Machine-learning estimates, not calculations

formula & theory & remark & result \\
\hline
P63/mmc Zr(10-10) on I-42d CdSiAs2(110) & ML-predicted r2SCAN+rVV10 & this method failed a lab check: work of separation & work per unit area to separate the interface into two free surfaces 2.69 J/m^2 \\
Pbam Ti9Se2(100) on P63/mmc CaIn2P2(0001) & ML-predicted r2SCAN+rVV10 & this method failed a lab check: work of separation & work per unit area to separate the interface into two free surfaces 2.62 J/m^2 \\
monoclinic Ta$_{6}$S(001) on top of trigonal BaSb$_{2}$O$_{6}$(10$\bar{1}$1) & ML-predicted r2SCAN+rVV10 & this method failed a lab check: work of separation & work per unit area to separate the interface into two free surfaces 4.09 J/m^2 \\
Fm-3m Al(100) on Pmn21 Cu2HgSiS4(010) & ML-predicted r2SCAN+rVV10 & this method failed a lab check: work of separation & work per unit area to separate the interface into two free surfaces 0.79 J/m^2 \\
bcc Ta(110) on top of cubic V$_{3}$Sb(111) & ML-predicted r2SCAN+rVV10 & - & work per unit area to separate the interface into two free surfaces 4.24 J/m^2 \\
tetragonal PdHg(101) on top of anti-ThCr2Si2-type La$_{2}$BiO$_{2}$(103) & ML-predicted r2SCAN+rVV10 & - & work per unit area to separate the interface into two free surfaces 1.15 J/m^2 \\
rutile RuO$_{2}$(100) on top of tetragonal MoO$_{2}$(100) & ML-predicted r2SCAN+rVV10 & - & work per unit area to separate the interface into two free surfaces 0.81 J/m^2 \\
cubic TaN(100) on top of tetragonal W$_{5}$Si$_{3}$(100) & ML-predicted r2SCAN+rVV10 & - & work per unit area to separate the interface into two free surfaces 2.05 J/m^2 \\
rhombohedral As(0001) on top of tetragonal MoSi$_{2}$(001) & ML-predicted r2SCAN+rVV10 & - & work per unit area to separate the interface into two free surfaces 0.97 J/m^2 \\
Mg(0001) on ZrO2(−111) (baddeleyite structure) & ML-predicted r2SCAN+rVV10 & this method failed a lab check: a work of adhesion's change between two substrates & reversible work per unit area to separate the interface into two free surfaces 0.99 J/m^2 \\
F-43m ThNiSn(110) on P212121 BeO2H2(001) & ML-predicted r2SCAN+rVV10 & - & work per unit area to separate the interface into two free surfaces 0.76 J/m^2 \\
hexagonal Pt$_{2}$Si$_{3}$(0001) on top of cubic TiIr$_{3}$(110) & ML-predicted r2SCAN+rVV10 & - & work per unit area to separate the interface into two free surfaces 5.05 J/m^2 \\